Predictions of a model fitted to DFT (not first-principles results):

ML WSe₂–a-Al₀.₈Sc₀.₂O₁.₅ interface
functional: ML-r2SCAN with hybrid band edges
remark: a learned potential made the glass; this method failed a lab check
conduction-edge offset (Al₀.₈Sc₀.₂O₁.₅ relative to WSe₂): 1.6 eV

4H-SiC–a-AlPrO₃ interface
functional: ML-r2SCAN with hybrid band edges
remark: a learned potential made the glass; this method failed a lab check; 4f levels left out
conduction-edge offset (AlPrO₃ relative to 4H-SiC): 0.7 eV